Surrogate-model predictions

[ML-HSE06] HfZrO4 (space group Pc), single N interstitial paired with Cr at an interstitial site at nearest-neighbour distance, an ordered alloy: energy gain upon Cr_i(+2) + N_i(-1) → Cr_i–N_i(+1) = 1.31 eV
[ML-estimated HSE06] zinc-blende InP (space group F-43m), Te at a site normally held by P and a single Nb atom replacing In on neighbouring sites: association energy for Nb_In(+1) + Te_P(+1) → Nb_In–Te_P(+2) = -0.24 eV
[ML-HSE06] 4H-SiC, N on C's site next to Sb on Si's site: energy lowering upon pairing, N_C(+1) + Sb_Si(+1) → N_C–Sb_Si(+2) = -0.71 eV
[ML-HSE06] monoclinic ZrO2 (space group P21/c), nearest-neighbour pair of Mg substituting for Zr and the Co interstitial: binding energy at E_F = the host's own trapped hole's level = 0.36 eV
[ML-predicted HSE06] rhombohedral LaAlO3 (space group R-3c), Sr replacing a La atom beside Ba substituting for Al: binding energy (positive if they attract) (Ba_Al(-1) + Sr_La(-1) → Ba_Al–Sr_La(-2)) = 0 eV
[surrogate HSE06] diamond cubic Si, nearest-neighbour pair of the Fe interstitial and substitutional Sn on the Si site: binding energy (positive if they attract) (Fermi level at the conduction band's bottom) = -0.01 eV
[ML-predicted HSE06] zinc-blende GaP (space group F-43m), Cd_Ga-F_i pair: charge-neutral pair binding energy = 1.04 eV
[ML-estimated HSE06] beta-Ga2O3, complex of substitutional Na on the Ga sublattice and an extra, interstitial Li atom: fixed-charge binding energy for Na_Ga(+1) + Li_i(+1) → Na_Ga–Li_i(+2) = 0.27 eV